# Values estimated by a neural network for real and hypothetical materials

ScNiSi–diamond(110) interface; ML-r2SCAN with HSE06 band edges (remark: this method failed a lab check); Schottky barrier height for holes: 1.03 eV
TaIr–β-Ga2O3(100) interface; ML-r2SCAN with HSE06 band edges (remark: this method failed a lab check); Schottky barrier height for holes: 3.86 eV
ScAg4–beryllium telluride (110) interface; ML-r2SCAN with HSE06 band edges (remark: this method failed a lab check); Schottky barrier height for holes: 0.86 eV
niobium diboride–silicon(110) interface, with segregated Mg; ML-r2SCAN with HSE06 band edges (remark: this method failed a lab check); Schottky barrier height for holes: 0.72 eV
erbium monosilicide–AlGaN2(000-1) interface; ML-r2SCAN with HSE06 band edges (remark: this method failed a lab check; 4f levels left out); Schottky barrier height for holes: 2.35 eV
scandium phosphide–beryllium telluride (110) interface; ML-r2SCAN with HSE06 band edges (remark: this method failed a lab check); Schottky barrier height for holes: 0.78 eV
Nb2AlC on c-BN(110); ML-r2SCAN with HSE06 band edges (remark: this method failed a lab check); Schottky barrier height for holes: 2.76 eV
YCu2–InAlP2(110) interface; ML-r2SCAN with HSE06 band edges (remark: this method failed a lab check); Schottky barrier height for holes: 1.31 eV
iridium–gallium nitride (000-1) interface; ML-r2SCAN with HSE06 band edges (remark: this method failed a lab check); Schottky barrier height for holes: 1.84 eV
ZrMo2–AlGaN2(10-10) interface; ML-r2SCAN with HSE06 band edges (remark: this method failed a lab check); Schottky barrier height for holes: 2.57 eV
Sc5Si3–silicon(110) interface, with segregated Hf; ML-r2SCAN with HSE06 band edges (remark: this method failed a lab check); Schottky barrier height for holes: 0.88 eV
Ti5Ge3–O-terminated diamond(111) interface; ML-r2SCAN with HSE06 band edges (remark: this method failed a lab check); Schottky barrier height for holes: 2.09 eV
HfPt3–N-terminated diamond(001) interface; ML-r2SCAN with HSE06 band edges (remark: this method failed a lab check); Schottky barrier height for holes: 1.95 eV
tantalum digermanide–InAlAs2(110) interface; ML-r2SCAN with HSE06 band edges (remark: this method failed a lab check); Schottky barrier height for holes: 0.87 eV
WNi4–silicon(001) interface; ML-r2SCAN with HSE06 band edges (remark: this method failed a lab check); Schottky barrier height for holes: 0.53 eV
TiCu2Al–gallium arsenide (001) interface; ML-r2SCAN with HSE06 band edges (remark: this method failed a lab check); Schottky barrier height for holes: 0.74 eV
ReB2 on ZnO(10-10); ML-r2SCAN with HSE06 band edges (remark: this method failed a lab check); Schottky barrier height for holes: 2.74 eV
tungsten diphosphide–InAlAs2(110) interface; ML-r2SCAN with HSE06 band edges (remark: this method failed a lab check); Schottky barrier height for holes: 0.90 eV
La3Se4–silicon(001) interface; ML-r2SCAN with HSE06 band edges (remark: this method failed a lab check); Schottky barrier height for holes: 0.96 eV
barium monosilicide–Ga2AsP(001) interface; ML-r2SCAN with HSE06 band edges (remark: this method failed a lab check); Schottky barrier height for holes: 0.89 eV
V3Ge–zinc oxide (0001) interface; ML-r2SCAN with HSE06 band edges (remark: this method failed a lab check); Schottky barrier height for holes: 3.22 eV
CaPb3–aluminum nitride (10-10) interface; ML-r2SCAN with HSE06 band edges (remark: this method failed a lab check); Schottky barrier height for holes: 3.11 eV
ZrPt3–aluminum nitride (0001) interface; ML-r2SCAN with HSE06 band edges (remark: this method failed a lab check); Schottky barrier height for holes: 2.51 eV
TiZn2 on 3C-SiC(001); ML-r2SCAN with HSE06 band edges (remark: this method failed a lab check); Schottky barrier height for holes: 1.93 eV